Estimates only: a machine-learned model predicted what each named method would give, and no value below is a calculation or measurement. Some random noise has been added.

With the ML-HSE06 functional, the total binding energy (fully separated minus clustered, neutral charge states throughout) for a single C2AsV defect in silicon works out to about 2.5 eV.
The short answer is that the ML-HSE06 binding energy for Cd substituting for Te paired with one B atom adsorbed on the sheet at nearest-neighbour distance in monolayer MoTe2 (remark: all defects neutral) is 1.37 eV.
Method: ML-HSE06; property: binding energy; structure: the nearest-neighbour configuration of one Co atom in an interstitial position and an interstitial O atom in ZrSiO4 (remark: all defects neutral); value: 4.02 eV.
Applied to a single Sr vacancy paired with one Cr atom in place of a host Ti atom at nearest-neighbour distance in SrTiO3 (I4/mcm), ML-HSE06 gives the complex binding energy (sum of the two neutral formation energies minus that of the neutral pair) as 0.44 eV.
With exchange and correlation described by ML-r2SCAN, the relaxed separation energy per unit area for an interface holding 8.8 Al atoms per square nanometre between In(101) and LaGaO3(120) (orthorhombic perovskite structure) (remark: not checked against measurements) is about 0.7 J/m².
For an extra Mn atom between lattice sites directly beside an interstitial Fe atom in Hf0.5Zr0.5O2 in hafnia's polar orthorhombic form, with Hf and Zr in alternate (001) planes (remark: all defects neutral), ML-HSE06 gives the pair binding energy as 0.74 eV.
Modelling an added Li atom on top of the layer with one Pt atom adsorbed on the sheet as its nearest neighbour in monolayer MoSe2 with ML-HSE06, one finds that the pair binding energy (neutral charge states, negative if unbound) is 1.3 eV.
Method: ML-r2SCAN; property: film-substrate work of separation (including relaxation, with the impurity remaining on the surface where it is more stable); structure: V(110) on rutile-type TiO2(100) with Zr at 3.7 atoms per nm² where the two meet (remark: not checked against measurements); value: 2.8 J/m².
For Sn on a host lattice site and Na on a host lattice site on neighbouring sites in silicon, ML-HSE06 gives the association energy (energy released on pairing, with all species neutral) as about 1.0 eV.
Based on ML-r2SCAN, the dopant segregation energy for P substituting for Si at the interface that Si(110) forms with ScGa3 (remark: an idealized interface) is estimated at -0.97 eV.
